ML estimates for materials that may not exist (not calculations)

Crystal  Symmetry  Case  Functional  Result
K4MgNb4O13  P2/m  at 300 K  ML-r2SCAN  isotopically pure lattice thermal conductivity 2.93 W/(m K)
Bi2CaHfO6  R3, rhombohedral  for T = 300 K  ML-r2SCAN  isotopically pure lattice thermal conductivity 2.01 W/(m K)
NiGa2S4  C2, monoclinic  for T = 300 K  ML-r2SCAN+rVV10  isotopically pure lattice thermal conductivity 11.9 W/(m K)
Sb4As6Se9S6  P2/c  temperature: 300  ML-r2SCAN+rVV10  mean lattice thermal conductivity with one isotope of each element at 300 K by the Boltzmann equation in r2SCAN 0.66 W/(m K)
NaMgAlF6  P-1, triclinic  for T = 300 K  ML-r2SCAN  isotopically pure lattice thermal conductivity 3.15 W/(m K)
CaDy14SnS24  R3, rhombohedral  -  ML-r2SCAN  mean lattice thermal conductivity with one isotope of each element at 300 K by the Boltzmann equation in r2SCAN 1.80 W/(m K)
perovskite ErCrO3  -  for T = 300 K  ML-r2SCAN+U  isotopically pure lattice thermal conductivity 8.9 W/(m K)
Cu2InAlSe2S2  C2, monoclinic  -  ML-r2SCAN  mean lattice thermal conductivity with one isotope of each element at 300 K by the Boltzmann equation in r2SCAN 5.1 W/(m K)
Eu2FeSnI8  P2_1, monoclinic  -  ML-r2SCAN+rVV10  mean lattice thermal conductivity with one isotope of each element at 300 K by the Boltzmann equation in r2SCAN 0.35 W/(m K)
Ga2HgSb2Se4S3  P1  temperature: 300  ML-r2SCAN+rVV10  mean lattice thermal conductivity with one isotope of each element at 300 K by the Boltzmann equation in r2SCAN 0.90 W/(m K)
KScSi2O6  F-43m, cubic  for T = 300 K  ML-r2SCAN  isotopically pure lattice thermal conductivity 4.2 W/(m K)
BeSiN2  I-42d, tetragonal  for T = 300 K  ML-r2SCAN  isotopically pure lattice thermal conductivity 182 W/(m K)
ZnCdTeS  I-42m  at 300 K  ML-r2SCAN+rVV10  isotopically pure lattice thermal conductivity 6.2 W/(m K)
Li7CeO6  R3  at 300 K  ML-r2SCAN+U  isotopically pure lattice thermal conductivity 2.83 W/(m K)
CsBaBi  F-43m, cubic  for T = 300 K  ML-r2SCAN+rVV10  isotopically pure lattice thermal conductivity 1.20 W/(m K)
Fr4NiPdSe4  R3m  at 300 K  ML-r2SCAN  isotopically pure lattice thermal conductivity 0.53 W/(m K)
In2Al3As5  C2  at 300 K  ML-r2SCAN+rVV10  isotopically pure lattice thermal conductivity 18.2 W/(m K)
CsK2AuO2  Pnma, orthorhombic  for T = 300 K  ML-r2SCAN  isotopically pure lattice thermal conductivity 0.94 W/(m K)
BaCdOTe  P3m1, trigonal  temperature: 300  ML-r2SCAN  mean lattice thermal conductivity with one isotope of each element at 300 K by the Boltzmann equation in r2SCAN 2.80 W/(m K)
Cd2V2O7  Fd-3m, cubic  for T = 300 K  ML-r2SCAN  isotopically pure lattice thermal conductivity 1.85 W/(m K)
YSc9As2O20  Cm  at 300 K  ML-r2SCAN  isotopically pure lattice thermal conductivity 5.8 W/(m K)
Ca3MgO4  Pm-3m, cubic  for T = 300 K  ML-r2SCAN  isotopically pure lattice thermal conductivity 8.2 W/(m K)
ordered ZnTe0.5S2.5  C2/c, monoclinic  for T = 300 K  ML-r2SCAN  isotopically pure lattice thermal conductivity 1.56 W/(m K)
AgPt2S3  P-3m1, trigonal  -  ML-r2SCAN  mean lattice thermal conductivity with one isotope of each element at 300 K by the Boltzmann equation in r2SCAN 2.34 W/(m K)